Within ML-r2SCAN+D4, AlGe4Sb3Se12 (P21) is found to have a shear modulus of 12.2 GPa.